{"formula": "monoclinic InYS4", "sg": "P2/c, #13", "xc": "ML-r²SCAN and HSE06", "electronic permittivity": 6.73}
{"formula": "orthorhombic LiSn2P3", "sg": "Cmc2_1, #36", "xc": "ML-GW (G0W0 from r²SCAN)", "estimated band gap [eV]": 1.99}
{"formula": "amorphous Fe71Zr12Co8Si9", "xc": "ML-r2SCAN", "remark": "a learned potential made the glass", "formation energy [eV/atom]": -0.03}
{"formula": "amorphous 55.3SnO2–25.8In2O3–18.9GeO2 (mol%)", "xc": "ML-r²SCAN+rVV10", "remark": "a learned potential made the glass", "density [g/cm³]": 6.42}
{"formula": "monoclinic Ba2PbZrO6", "sg": "Pc, #7", "xc": "ML-G0W0 with spin-orbit coupling", "estimated band gap [eV]": 3.52}
{"formula": "tetragonal SrAu2Mg", "sg": "P4mm, #99", "xc": "ML-r2SCAN", "formation energy [eV/atom]": -0.65}
{"formula": "tetragonal Mg2Pt (0 0 1)", "sg": "P4/nmm, #129", "xc": "ML-r2SCAN", "work function [eV]": 3.21}
{"formula": "Hf2FeCu3", "sg": "R-3m", "xc": "ML-r2SCAN", "plasma frequency [eV]": 3.85}